{"formula": "YTe on top of CdZnTe2(001)", "xc": "ML-r²SCAN", "interface energy [J m⁻²]": -0.48}
{"formula": "CaAg on top of ZnO(0001)", "xc": "ML-r²SCAN", "interface energy [J m⁻²]": -2.39}